At the ML-r2SCAN meta-GGA level, Ba3Pt4As4 [Immm] shows an ωp of 3.10 eV. According to ML-r2SCAN meta-GGA, Ag5TiF2 [Cm] has an ωp of 3.80 eV. At the ML-r2SCAN meta-GGA level, CaMgSn3 [Ibam] shows an ωp of 4.29 eV. According to ML-r2SCAN meta-GGA, MgAl5Ag2 [I4/mmm] has an ωp of 7.78 eV. According to ML-r2SCAN meta-GGA, TaV4Mo10W8 [Cmc21] has an ωp of 6.22 eV. According to ML-r2SCAN meta-GGA, HoHf15Zr4Sc18Co4 [Cmmm] has an ωp of 2.08 eV. According to ML-r2SCAN meta-GGA, YNb6Al4Zn2Fe [P21/m] has an ωp of 2.13 eV. At the ML-r2SCAN meta-GGA level, Pd8Ga2Te [Immm] shows an ωp of 4.25 eV. At the ML-r2SCAN meta-GGA level, CaRuIr2Ga4 [R-3m] shows an ωp of 3.97 eV. According to ML-r2SCAN meta-GGA, V3Fe3ReTc2 [P21] has an ωp of 2.82 eV. According to ML-r2SCAN meta-GGA, Hf2V3Mn [R-3m] has an ωp of 3.06 eV. According to ML-r2SCAN meta-GGA, La6InBe2 [P4/mmm] has an ωp of 2.96 eV. At the ML-r2SCAN meta-GGA level, SeZrZn2 [Amm2] shows an ωp of 3.30 eV. According to ML-r2SCAN+rVV10, Mn2TaSe6 [C2/m] has an ωp of 2.25 eV. According to ML-r2SCAN meta-GGA, Ba3Sr3Mn8Hg4As8 [Pmmm] has an ωp of 1.31 eV. At the ML-r2SCAN meta-GGA level, TaRhSeAl [I-4m2] shows an ωp of 3.25 eV. At the ML-r2SCAN meta-GGA level, Sr2UGa12Pd3 [P-62m] shows an ωp of 3.07 eV. According to ML-r2SCAN meta-GGA, MnN [R-3c] has an ωp of 3.47 eV. According to ML-r2SCAN meta-GGA, La2Ir2Cu [C2/c] has an ωp of 2.58 eV. At the ML-r2SCAN meta-GGA level, Sr2MnNi4Sn3 [P-4m2] shows an ωp of 3.21 eV. At the ML-r2SCAN meta-GGA level, La2PdZn3Ga4 [P-4m2] shows an ωp of 4.63 eV. At the ML-r2SCAN meta-GGA level, V4Zn3AgRh8 [P-3m1] shows an ωp of 2.49 eV. At the ML-r2SCAN meta-GGA level, Mo5P3 [I4/mcm] shows an ωp of 3.59 eV. At the ML-r2SCAN meta-GGA level, Ge3Sc3Te8 [R-3m] shows an ωp of 1.89 eV. At the ML-r2SCAN meta-GGA level, Y3In4 [R-3] shows an ωp of 2.79 eV. According to ML-r2SCAN meta-GGA, Ca3Pt2Sn [P4/nmm] has an ωp of 4.41 eV. According to ML-r2SCAN meta-GGA, CrMn2Pd [Cmcm] has an ωp of 3.65 eV. At the ML-r2SCAN meta-GGA level, Ca3Ta3Fe2Pb2 [P4/nmm] shows an ωp of 2.72 eV. At the ML-r2SCAN meta-GGA level, Ti6MoGa2 [Ibam] shows an ωp of 1.84 eV. At the ML-r2SCAN meta-GGA level, Ag7AuSe [P4/nmm] shows a r2SCAN plasma frequency of 5.05 eV. According to ML-r2SCAN meta-GGA, Sr3Zr4Pt2C3 [P-3m1] has a r2SCAN plasma frequency of 2.76 eV. At the ML-r2SCAN meta-GGA level, Rh3BSb [P63/m] shows an ωp of 2.86 eV.